Estimates, from a fitted model

# ML-estimated bandgap [electronvolts]; ML-estimated linear expansion coefficient [ppm/K]; ML-estimated Debye θ [kelvin]; ML-estimated bulk modulus [GPa]; ML-estimated Hill shear modulus [GPa]
KAg5Te3 | 0.60 27.7 137 36.1 11.1
LiLuSe2 | 2.93 16.9 242 46.0 29.2
Sb2S0.49Se2.51 | 1.19 19.3 180 29.7 15.0
GaTe0.82Se0.18 | 1.54 12.4 189 34.5 17.0
S0.75O0.25 (R-3) | 2.65 26.8 197 9.8 6.8
NiS1.5Se0.5 | 0.34 11.6 375 83 51
BiTi0.2V0.8O3 | 1.64 9.0 337 105 51
Nd2Na2GeSe6 (Cc, #9) | 2.20 15.5 203 32.2 16.5
Cs2CdGe2O6 | 4.18 12.4 267 51 24.4
InPO | 1.29 11.1 295 67 31.7
CuAl0.1Ga0.9Te2 | 1.35 9.5 227 52 25.3
Mg0.5Al2Zn0.5O4 | 6.93 7.0 806 207 111
AsPSe | 1.76 18.1 190 17.1 12.4
ZnMoW2O7 | 1.00 6.2 415 185 74
H11C5N3I0.75Cl1.25 | 4.19 27.8 257 12.1 6.6
ZrSe1.3S0.7 (P-3m1) | 1.31 13.6 234 36.8 24.7
Ce0.3Co0.7SbSe2O (P4/nmm, #129) | 0.69 13.3 208 47.2 22.4
PrBeSn2S6 | 1.62 12.8 270 50 25.5
SrLa2O4 | 5.01 12.6 364 91 48.1
GdAl3Bi4O12 | 3.73 6.3 365 107 54
SnInBO4 | 3.18 9.9 345 73 37.0
BSb0.9As0.1 | 1.42 4.4 480 113 89
Li2B2Te5 (C2/c, #15) | 1.48 18.6 165 19.9 10.7
Pb0.95Ag0.05Se | 0.28 19.5 163 51 24.8
Zn2.1Mg0.9P2 | 1.56 14.9 381 72 41.0
Na2CdGeS4 | 2.93 15.7 236 33.9 12.4
K0.02Rb2.98Er3P4S16 | 2.99 18.7 214 23.7 13.1
CsNaH4SO5 (Cm, #8) | 6.24 29.3 268 21.7 10.3
Sr2ZnO2Ni2Se2 (I4/mmm, #139) | 1.16 16.5 249 70 37.8
Zn2SbCl7 | 4.29 22.2 170 15.9 7.6
CoFeO3 | 1.49 9.1 579 223 91
Se0.67Te0.33 | 1.19 27.2 160 19.2 14.0